Estimates, from a fitted model

# ML-estimated polycrystalline shear modulus [GPa]; ML-estimated thermal conductivity κ [W/(cm K)]; ML-estimated volume per atom [Å³ per atom]
MnInNi | 41 0.16 16.02
KCdH3 | 15 0.022 15.62
Ga9NiRu3 | 72 0.054 14.87
SbCr2PO8 | 80 0.065 11.08
NbPIr | 100 0.09 14.28
monoclinic Nd2MgRuO6 (P21/c) | 67 0.030 11.99
Bi0.1In0.9 | 7.9 0.22 26.8
CGePd2 | 55 0.23 13.35
tetragonal TaCr2IO8 (P42/mnm) | 90 0.040 11.50
Mn0.98Mg0.004Nb0.006Ca0.01CO3 | 47 0.041 10.35
cubic Ti0.98W0.02CoNi (Fm-3m) | 71 0.11 12.55
La2Mg4Ni5 | 26 0.18 18.78
Ga0.6Al0.4Sb | 32 0.14 28.6
Ag2Ga0.04Ge0.96S3 | 15 0.0028 22.1
CsF3Mg | 27 0.023 16.58
Eu2CdSb2 | 24 0.010 31.0
Bi0.79Sb0.21 | 14 0.066 34.4
Hf2Ti3S12Pb2 | 25 0.011 21.5
Ca3HfI3F7 | 16 0.016 22.4
Mg2SeS | 43 0.045 19.43
CaZn0.94Mg0.06Si2O6 (C2/c) | 64 0.039 11.11
Si4P2.5705Ga0.0795 | 46 0.11 19.11
Li6HoBi3O9 | 34 0.012 12.79
Zn6Ga3As7 | 38 0.027 20.6